Output of a DFT surrogate for real and hypothetical materials:

[ML-HSE06 hybrid DFT] Cd₂ZnTe₃(010) slab (Cc), from the bulk band edges: ionisation energy = 5.7 eV
[ML-r²SCAN+rVV10 with HSE06 band edges] NiAl(110) on La-ended La2SiO5(010) (X1 oxyorthosilicate structure): Schottky barrier to the conduction band = 2.2 eV
[ML-r2SCAN meta-GGA] VSn₂ contact to H-terminated diamond(110): specific interface energy γ_i = -0.1 J/m^2
[ML-r2SCAN meta-GGA] Mn₈CoB₈Pd₃ (P6₃mc): predicted band gap E_g = 0.0 eV
[ML-r²SCAN with HSE06's shift] amorphous Si63Ta23Bi14 oxide (remark: a learned potential made the glass; this method failed a lab check): predicted E_g (Tauc) = 4.9 eV
[ML-r²SCAN+rVV10] Pbcn FeAl3Si2(001) on Fm-3m Cu(111), fit 2 (remark: this method failed a lab check): work of separation (WoS) = 3.1 J/m^2
[ML-HSE06+SOC] In₀.₃₇₅Ga₀.₆₂₅As₀.₄₃₇₅Sb₀.₅₆₂₅/Cd₀.₃₁₂₅Mg₀.₆₈₇₅S₀.₀₆₂₅Se₀.₉₃₇₅ interface grown on InAs(001) (remark: this method failed a lab check): conduction band offset of Cd₀.₃₁₂₅Mg₀.₆₈₇₅S₀.₀₆₂₅Se₀.₉₃₇₅ with respect to In₀.₃₇₅Ga₀.₆₂₅As₀.₄₃₇₅Sb₀.₅₆₂₅ = 0.5 eV
[ML-r²SCAN+rVV10 with HSE06 band edges] tetragonal BaCu₂O₂(001) covered by α-AlAsO₄(101̄2): valence band offset of AlAsO₄ with respect to BaCu₂O₂ = -3.6 eV